Estimates, from a fitted model

# ML-estimated atomic volume Ω [Å^3]; ML-estimated Debye temperature [K]; ML-estimated total thermal conductivity [W/(m K)]
ordered Ce2Hg0.5Zn0.5N2Se2 | 20 261 2.61
SrAl2Ge2O8 | 14.3 428 2.69
BiAgO2 | 17.5 192 1.75
Tm3Te7GeSb | 30 188 0.61
TiH5O5I3 | 16.8 201 1.45
CeSb3 | 28 210 9.6
Y2CrPO8 | 12.4 503 5.3
Co1.7Fe0.3PdSi | 12.2 364 14.8
orthorhombic CrO7Si2Sr (Cmcm, #63) | 12.1 544 2.92
ScNi3 | 12.8 415 26.9
Sr4ZnI2F8 | 19.1 259 1.18
Rb2Na14Pr3O14 | 15.5 397 1.92
La3GaSe6 | 27 234 0.97
BaMg2H8Yb | 12.0 391 3.14
CsBaH6N3 | 13.7 235 1.57
Er0.667Yb0.667Lu0.667Si1.76Ge0.24O7 | 12.4 483 3.96
Ga2SrSe2O10 | 13.7 356 2.13
IF3 | 17.3 174 1.14
Rb2SeBr6 | 32 138 0.56
C7H5N0.95P0.05O5Sr | 10.6 302 2.06
BaPd2B2 | 17.4 286 12.9
Y3AlGa5P3O21 | 11.7 511 2.56
In2Bi3Se7Cl | 27 173 0.54
SrLaCaIrO6 | 13.7 378 2.09